# Estimates from a network trained on simulations (not simulated directly)

Ga5CF2 (I4/mmm)
functional: ML-r2SCAN
plasma frequency along the direction where it is lowest: 3.24 eV